Calculated results with some random noise added

We ran approximate r2SCAN on Al on interstitial sites [+1] in HfSiO4 (zircon-type) and found that its migration barrier (in all three dimensions) is 1.08 eV.